1. Te7S2 [P21/c]: ML-DFT-r2SCAN isochoric specific heat capacity (298 K) 0.229 J g⁻¹ K⁻¹
2. SrH2PoO2F4 [Pnma]: ML-DFT-r2SCAN isochoric specific heat capacity (298 K) 0.462 J g⁻¹ K⁻¹
3. InW4Se8 [F-43m]: ML-r2SCAN+rVV10 isochoric specific heat capacity (298 K) 0.203 J g⁻¹ K⁻¹
4. CaZr2Sb2H6RuPt2 [P21]: ML-DFT-r2SCAN isochoric specific heat capacity (298 K) 0.244 J g⁻¹ K⁻¹
5. Cs2CeBr4F2 [C2/m]: ML-r2SCAN+rVV10 isochoric specific heat capacity (298 K) 0.281 J g⁻¹ K⁻¹
6. FrTl7Au8Se8 [C2/m]: ML-r2SCAN+rVV10 isochoric specific heat capacity (298 K) 0.152 J g⁻¹ K⁻¹
7. LaBi3O6 [P6/mmm]: ML-DFT-r2SCAN isochoric specific heat capacity (298 K) 0.248 J g⁻¹ K⁻¹
8. Pd3Al7 [Im-3m]: ML-DFT-r2SCAN isochoric specific heat capacity (298 K) 0.445 J g⁻¹ K⁻¹
9. Ba3In2P4 [C2/c]: ML-r2SCAN+rVV10 isochoric specific heat capacity (298 K) 0.278 J g⁻¹ K⁻¹
10. NbCoGe [F-43m]: ML-DFT-r2SCAN isochoric specific heat capacity (298 K) 0.299 J g⁻¹ K⁻¹
11. Ba2Ge7Pb21O38 [P21]: ML-DFT-r2SCAN isochoric specific heat capacity (298 K) 0.247 J g⁻¹ K⁻¹
12. Zr5Sc2Sn3SO [P4/mmm]: ML-DFT-r2SCAN isochoric specific heat capacity (298 K) 0.292 J g⁻¹ K⁻¹
13. AgOsO2F6 [P-1]: ML-r2SCAN+U+rVV10 isochoric specific heat capacity (298 K) 0.454 J g⁻¹ K⁻¹
14. Mg2MnSe4 [P4122]: ML-r2SCAN+U isochoric specific heat capacity (298 K) 0.395 J g⁻¹ K⁻¹
15. ZnMgS2 [Pmn21]: ML-DFT-r2SCAN isochoric specific heat capacity (298 K) 0.577 J g⁻¹ K⁻¹
16. Li7NbO6 [R3]: ML-DFT-r2SCAN isochoric specific heat capacity (298 K) 1.06 J g⁻¹ K⁻¹